1. La6RhZn5 (Immm, #71): ML-r2SCAN reflectance (633 nm) 58.0 %
2. La5Mg4Ag15Pd3Au (I4mm, #107): ML-r2SCAN reflectance (633 nm) 66.0 %
3. HfCo4In3 (I4/mmm, #139): ML-r2SCAN reflectance (633 nm) 50.2 %
4. CaLa6Mg5 (Cmmm): ML-r2SCAN reflectance (633 nm) 63.0 %
5. Sc4Ir2Zn5 (P2/m, #10): ML-r2SCAN reflectance (633 nm) 60.6 %
6. SrNiAgGe2 (I-4m2): ML-r2SCAN reflectance (633 nm) 38.1 %
7. Zn5Mn (Amm2): ML-r2SCAN reflectance (633 nm) 66.1 %
8. Ca3Ti2Zn2Ga3Ir4 (R3m): ML-r2SCAN reflectance (633 nm) 51.0 %
9. Eu6Ag5Sn (Immm, #71): ML-r2SCAN reflectance (633 nm) 44.7 %
10. Rh4O3 (R-3m, #166): ML-r2SCAN+rVV10 reflectance (633 nm) 58.6 %
11. Sr3Pt2P4 (C2/m, #12): ML-r2SCAN reflectance (633 nm) 34.9 %
12. TiTaWSb (Pmmm, #47): ML-r2SCAN reflectance (633 nm) 55.1 %
13. FeCoBaGe (F-43m, #216): ML-r2SCAN reflectance (633 nm) 49.6 %
14. Ti2MnPtC (P4/mmm, #123): ML-r2SCAN reflectance (633 nm) 48.9 %
15. Sr2Ni4In3Sb (P-4m2, #115): ML-r2SCAN reflectance (633 nm) 61.8 %
16. Ni12Pt3Al (P4/mmm, #123): ML-r2SCAN reflectance (633 nm) 69.1 %